Values estimated by a neural network for real and hypothetical materials (not calculations).

At the ML-r2SCAN with HSE06 band edges level, a PdBi<sub>2</sub>/SiGe(001) stack (remark: this method failed a lab check) shows a Φ<sub>Bn</sub> of 0.8 eV.

According to ML-r2SCAN with HSE06 band edges, a PdBi<sub>2</sub>/SiGe(110) stack (remark: this method failed a lab check) has a Φ<sub>Bn</sub> of 0.8 eV.

According to ML-r2SCAN with HSE06 band edges, MgIn on InAlAs2(001) (remark: this method failed a lab check) has a Φ<sub>Bn</sub> of 0.4 eV.

According to ML-r2SCAN with HSE06 band edges, a RhGa/AlN(000-1) stack (remark: this method failed a lab check) has a Φ<sub>Bn</sub> of 3.0 eV.

At the ML-r2SCAN with HSE06 band edges level, a Ca<sub>5</sub>Si<sub>3</sub>/diamond(001) stack (remark: this method failed a lab check) shows a Φ<sub>Bn</sub> of 4.2 eV.

According to ML-r2SCAN with HSE06 band edges, a Pd<sub>3</sub>Sn/H-terminated diamond(001) stack (remark: this method failed a lab check) has a Φ<sub>Bn</sub> of 4.9 eV.

According to ML-r2SCAN with HSE06 band edges, a ScRh/Si(110) stack, with interfacial Zn (remark: this method failed a lab check) has a Φ<sub>Bn</sub> of 0.4 eV.

At the ML-r2SCAN with HSE06 band edges level, a PtBi<sub>2</sub>/Si(001) stack (remark: this method failed a lab check) shows a Φ<sub>Bn</sub> of 0.7 eV.